Machine-learning estimates, not calculations

When Pd(111) on MgSiN2(100) (β-NaFeO2 structure) is calculated with ML-estimated r2SCAN+rVV10 (remark: this method failed its lab check), the separation work is 2.3 J/m2.
When hexagonal Tc(0001)/monoclinic ZnV2O6(10-1) is calculated with ML-estimated r2SCAN+rVV10 (remark: this method failed a lab check: work of separation), the ideal work of separation (W_sep) is 1.84 J/m2.
When delafossite PtCoO2(0001)/cubic BAs(100) is calculated with ML-estimated r2SCAN+rVV10 (remark: this method failed a lab check: work of separation), the ideal work of separation (W_sep) is 4.69 J/m2.
When hexagonal ZnO(0001)A/rhombohedral YOF(0001) is calculated with ML-estimated r2SCAN+rVV10, the ideal work of separation (W_sep) is 1.02 J/m2.
We ran ML-estimated r2SCAN+rVV10 on hexagonal Ta4AlC3(0001)/hexagonal PdTe(10-10) and found that its ideal work of separation (W_sep) is 3.08 J/m2.
We ran ML-estimated r2SCAN+rVV10 on monoclinic MgV2O6(001)/orthorhombic BaH2(011) and found that its ideal work of separation (W_sep) is 1.02 J/m2.
We ran ML-estimated r2SCAN+rVV10 on the Ta(110)/N-terminated TaN(10−12) (tungsten carbide structure) interface (remark: this method has passed no lab check, and failed one on pairs that react) and found that its separation work is 4.52 J/m2.
We ran ML-estimated r2SCAN+rVV10 on orthorhombic ScGe(111)/hexagonal BaAgP(10-10) (remark: this method failed a lab check: work of separation) and found that its ideal work of separation (W_sep) is 0.98 J/m2.
We ran ML-estimated r2SCAN+rVV10 on tetragonal SrHCl(001)/orthorhombic BiInO3(010) and found that its ideal work of separation (W_sep) is 0.45 J/m2.
We ran ML-estimated r2SCAN+rVV10 on orthorhombic ZrSi(001)/hexagonal Pt2Ge(10-11) and found that its ideal work of separation (W_sep) is 3.82 J/m2.
When bcc Na(100)/rhombohedral InSe(0001) is calculated with ML-estimated r2SCAN+rVV10 (remark: this method failed a lab check: work of separation), the ideal work of separation (W_sep) is 0.56 J/m2.
We ran ML-estimated r2SCAN+rVV10 on α-Ta(100)/NaCl-type LaBi(100) and found that its ideal work of separation (W_sep) is 2.31 J/m2.
We ran ML-estimated r2SCAN+rVV10 on cubic BaZrO3(100)/monoclinic As2Te3(100) and found that its ideal work of separation (W_sep) is 0.29 J/m2.
We ran ML-estimated r2SCAN+rVV10 on Pm-3n Mo3Ge(110) on R-3m KErS2(0001) (remark: this method failed a lab check: work of separation) and found that its ideal work of separation (W_sep) is 0.5 J/m2.
When γ-AgI(110)/half-Heusler TmNiSb(110) is calculated with ML-estimated r2SCAN+rVV10, the ideal work of separation (W_sep) is 1.5 J/m2.
When the CoAl(110)/TiAl-terminated Ti3AlC(001) (antiperovskite type) interface is calculated with ML-estimated r2SCAN+rVV10 (remark: this method has passed no lab check, and failed one on pairs that react), the separation work is 3.46 J/m2.